CoNa6Se4 in P63mc was studied in ML-r2SCAN and r2SCAN+rVV10, where its static ε_r equals 8.